These calculated values have been blurred a little, so none is exact

## β-Ga2O3, one Zn atom in place of a host Ga atom in the first coordination shell of C at a site normally held by O
approximate HSE06 results
energy of the -1/-2 transition below the conduction band bottom: 0.19 eV

## wurtzite GaN, Be_Ga-In_Ga complex
approximate HSE06 results
fixed-charge binding energy for Be_Ga(0) + In_Ga(0) → Be_Ga–In_Ga(0): -0.02 eV

## 4H-SiC, S_C substitution next to an O atom at an interstitial site
approximate HSE06 results
remark: S_C–O_i(+2) is lower with its parts further apart
ε(+2/0) above the valence band maximum: 1.12 eV

## monoclinic ZrO2 (space group P21/c), N on O's site next to Ti on Zr's site
approximate HSE06 results
thermodynamic charge transition level (+2/-1) from the valence band: 1.54 eV

## zinc-blende SiGe, vacant Ge site beside Sb on the Si site, an ordered alloy
approximate HSE06 results
remark: Sb_Si–v_Ge(+1) can rearrange into a lower defect; Sb_Si–v_Ge(0) can rearrange into a lower defect; Sb_Si–v_Ge can rearrange into a lower defect; at or just beyond a band edge in HSE06
transition level above valence band (+1/0): -0.17 eV

## CaF2 (space group Fm-3m), O_F-O_F complex
approximate HSE06 results
remark: the host may rearrange around O_F(+1)
binding energy (positive if they attract) (O_F(+1) + O_F(+1) → O_F–O_F(+2)): 3.99 eV

## α-quartz SiO2 (space group P3221), one H atom in an interstitial position with a vacancy left by a missing Si atom as its nearest neighbour
approximate HSE06 results
remark: v_Si–H_i(-1) may not be converged
thermodynamic 0/-1 level above the valence band: 4.02 eV

## WS2, +1 state of Na in interstitial configuration, bulk 2H
approximate r2SCAN results
remark: r2SCAN's barrier changed by -0.16 eV from the smaller supercell to the larger, so it may not be converged in the cell's size
diffusion barrier (within the (0 0 1) plane): 1.7 eV

## HfZrO4 (space group Pc), N on O's site next to Ta on Hf's site, an ordered alloy
approximate HSE06 results
position of the +4/+3 level above the VBM: 0.95 eV

## silicon, K_int with charge +1
approximate HSE06 results
kinetic barrier to long-range diffusion (in all three dimensions): 1.6 eV

## alpha-Al2O3, nearest-neighbour configuration of substitutional Zr on the Al site and one Ca atom in place of a host Al atom
approximate HSE06 results
position of the -1/-2 level above the VBM: 7.92 eV

## monoclinic HfO2, Si on Hf's site next to Ta on Hf's site
approximate HSE06 results
binding energy (positive if they attract) (Si_Hf(+1) + Ta_Hf(+1) → Si_Hf–Ta_Hf(+2)): 0.33 eV

## HfSiO4 (space group I41/amd), C_O–V_O complex [-2], zircon-type
approximate r2SCAN results
remark: At the highest saddle the closed shell isn't the lowest electronic state
rate-limiting migration barrier (along [0 1 0]): 4.15 eV

## zinc-blende ZnTe, As on Te moving with a neighbouring V_Te in the -1 charge state
approximate r2SCAN results
kinetic barrier to long-range diffusion (in all three dimensions): 2.09 eV

## 2H-MoS2 (space group P63/mmc), fluorine at a sulfur site paired with interstitial hydrogen
approximate HSE06 results
pair binding energy at total charge +2: 0.2 eV

## zinc-blende BAs, B monovacancy next to the As monovacancy
approximate HSE06 results
remark: v_As–v_B can rearrange into a lower defect
+1/0 charge-state transition energy above the VBM: 0.41 eV

## bixbyite In2O3, substitutional N on the O sublattice next to a vacancy on the O site
approximate HSE06 results
binding energy for E_F pinned at the conduction band's bottom: 1.68 eV

## wurtzite AlN, Ca substituting for Al as a nearest neighbour of the Ge_Al substitutional defect
approximate HSE06 results
binding energy of the pair in charge state 0: 0.74 eV

## InGaZnO4 (space group P2/m), migration of interstitial P, ordered crystalline, charge +5
approximate r2SCAN results
remark: In r2SCAN a form with the displaced host atom further from the guest, or the host further rearranged, lies up to 0.3 eV below the lowest compact form
migration energy (along [0 1 0]): 2.07 eV

## zircon, ZrSiO4, Al in place of one Si atom next to substitutional N on the O sublattice
approximate HSE06 results
remark: Al_Si–N_O(+6) has rearranged away from the named sites; Al_Si–N_O(+6) may not be converged; N_O(+5) can rearrange into a lower defect; N_O(+5) may not be converged; the host may rearrange around N_O(+5)
association energy for Al_Si(+1) + N_O(+5) → Al_Si–N_O(+6): 5.42 eV

## bixbyite Sc2O3, Si on Sc's site next to Zr on Sc's site
approximate HSE06 results
energy gain upon Si_Sc(-1) + Zr_Sc(+1) → Si_Sc–Zr_Sc(0): 0.49 eV

## GaSb, -1 state of diffusing Cl interstitials, zinc-blende
approximate r2SCAN results
migration barrier (in all three dimensions): 1.37 eV

## rhombohedral perovskite LaAlO3, interstitial H beside N substituting for O
approximate HSE06 results
binding energy in the neutral charge state: 5.05 eV

## cubic Y2O3, nearest-neighbour pair of substitutional Al on the Y site and Al substituting for Y
approximate HSE06 results
binding energy (positive if they attract) (Al_Y(-1) + Al_Y(0) → Al_Y–Al_Y(-1)): 0.72 eV